Calculated results with some random noise added

Calculations on interstitial Hf diffusion in rutile TiO2 (charge state +4) with approximate DFT-r2SCAN (remark: In r2SCAN a form with the displaced host atom further from the guest, or the host further rearranged, lies up to 0.6 eV below the lowest compact form) yield a migration barrier (along [0 0 1]) of 1.85 eV.
Calculations on a defect pair of a Sc-for-Mg substitution and a B-for-Mg substitution in rocksalt MgO with approximate DFT-HSE06 (remark: B_Mg–Sc_Mg(-2) has rearranged away from the named sites) yield a transition level below conduction band (-1/-2) of 0.19 eV.
With approximate DFT-HSE06, we obtain for a defect pair of a H interstitial and a Hf-for-Al substitution in α-Al2O3 a binding energy (positive if they attract) (Hf_Al(-1) + H_i(-1) → Hf_Al–H_i(-2)) of 1.02 eV.
With approximate DFT-HSE06, we obtain for Cu migration by the interstitial mechanism in SrTiO3 (I4/mcm) (tetragonal, charge +1) a migration barrier (in all three dimensions) of 2.03 eV.
Calculations on a defect pair of a H interstitial and substitutional Al in Ge-I with approximate DFT-HSE06 yield a binding energy (positive if they attract) (Al_Ge(-1) + H_i(+1) → Al_Ge–H_i(0)) of 0.45 eV.
Calculations on diffusion of Ta-site Au via Ta vacancies in WC-type TaN with approximate DFT-r2SCAN yield a migration barrier (within the (0 0 1) plane) of 3.18 eV.
With approximate DFT-HSE06, we obtain for Pt on Si's site next to S on Si's site in diamond cubic Si (Fd-3m) a transition level above valence band (+2/+1) of -0.13 eV.
Calculations on a defect pair of interstitial F and an Y-for-Ca substitution in fluorite CaF2 with approximate DFT-HSE06 (remark: the host may rearrange around Y_Ca–F_i(-1)) yield a binding energy (positive if they attract) (Y_Ca(0) + F_i(-1) → Y_Ca–F_i(-1)) of 0.46 eV.
Calculations on interstitial Sb diffusion in garnet Y3Al5O12 (charge state -1) with approximate DFT-r2SCAN (remark: In r2SCAN a form with the displaced host atom further from the guest, or the host further rearranged, lies up to 0.4 eV below the lowest compact form; The lowest form's or the saddle's largest moves, in the smaller cell and then in HSE06, add up to over 0.8 Å, so HSE06's value is less sure) yield a migration barrier (in all three dimensions) of 0.95 eV.
Calculations on a defect pair of a Li-for-Zn substitution and a Hf-for-In substitution in InGaZnO4 (P2/m) (alloy in an ordered configuration) with approximate DFT-HSE06 yield a binding energy (positive if they attract) (Hf_In(+1) + Li_Zn(-1) → Hf_In–Li_Zn(0)) of 0.14 eV.
With approximate DFT-HSE06, we obtain for a defect pair of a Sn-for-Zn substitution and an In-for-Zn substitution in wurtzite ZnO (P63mc) a binding energy (positive if they attract) (Fermi level at the conduction band's bottom) of 0.03 eV.
With approximate DFT-HSE06, we obtain for a zirconium–oxygen divacancy in HfZrO4 (Pc) (alloy in an ordered configuration) a transition level above valence band (-3/-4) of 5.53 eV.
Calculations on a defect pair of a B vacancy and a C-for-As substitution in cubic BAs (F-43m) with approximate DFT-HSE06 yield a transition level above valence band (-1/-2) of 0.86 eV.
With approximate DFT-HSE06, we obtain for a defect pair of a Nb-for-Hf substitution and a Ba-for-Hf substitution in baddeleyite-type HfO2 a transition level below conduction band (-1/-2) of 1.79 eV.
With approximate DFT-HSE06, we obtain for a defect pair of a Cl-for-Te substitution and a Cl-for-Te substitution in zincblende CdTe (F-43m) (remark: the host may rearrange around Cl_Te–Cl_Te(0)) a transition level above valence band (+2/0) of 1.43 eV.
Calculations on a defect pair of a Cl-for-O substitution and a C-for-O substitution in monoclinic ZrO2 (P21/c) with approximate DFT-HSE06 (remark: the host may rearrange around C_O–Cl_O(+7); C_O–Cl_O(+7) may not be converged; C_O(+6) may not be converged; a level of C_O–Cl_O may be missing) yield a binding energy (positive if they attract) (C_O(+6) + Cl_O(+1) → C_O–Cl_O(+7)) of -0.89 eV.
With approximate DFT-r2SCAN, we obtain for interstitial Ti diffusion in rutile GeO2 (charge state +2) (remark: At the highest saddle the closed shell isn't the lowest electronic state) a migration barrier (along [0 0 1]) of 1.76 eV.
With approximate DFT-HSE06, we obtain for a defect pair of interstitial C and substitutional As in diamond (C) a binding energy (positive if they attract) (As_C(+1) + C_i(+1) → As_C–C_i(+2)) of 0.44 eV.
With approximate DFT-HSE06, we obtain for interstitial Ag diffusion in rhombohedral LiTaO3 (charge state +2, unpaired electrons: 1) a migration barrier (within the (0 0 1) plane) of 1.23 eV.
Calculations on a defect pair of an Al vacancy and a Mg-for-Al substitution in wurtzite AlN with approximate DFT-HSE06 (remark: Mg_Al–v_Al can rearrange into a lower defect; v_Al can rearrange into a lower defect) yield a binding energy (positive if they attract) (Mg_Al(-1) + v_Al(+1) → Mg_Al–v_Al(0)) of 0.73 eV.
Calculations on a defect pair of an O vacancy and a P-for-Si substitution in ZrSiO4 (I41/amd) with approximate DFT-HSE06 yield a binding energy (positive if they attract) (P_Si(+1) + v_O(-1) → P_Si–v_O(0)) of 1.18 eV.
Calculations on In on Sn's site next to K on Sn's site in alpha-SnO (P4/nmm) with approximate DFT-HSE06 yield a binding energy (positive if they attract) (In_Sn(-1) + K_Sn(-1) → In_Sn–K_Sn(-2)) of -0.04 eV.
With approximate DFT-HSE06, we obtain for a defect pair of a La vacancy and a Hf-for-La substitution in hexagonal La2O3 (P-3m1) (remark: a level of Hf_La(0) may be missing) a binding energy (positive if they attract) (Hf_La(0) + v_La(-3) → Hf_La–v_La(-3)) of 0.42 eV.
Calculations on a defect pair of a C-for-Si substitution and a C-for-Si substitution in alpha-quartz SiO2 with approximate DFT-HSE06 (remark: the host may rearrange around C_Si–C_Si(-2); some electrons of C_Si–C_Si(-2) may be the host's own; some electrons of C_Si(-2) may be the host's own; the host may rearrange around C_Si(-2)) yield a binding energy (positive if they attract) (C_Si(-2) + C_Si(0) → C_Si–C_Si(-2)) of 1.71 eV.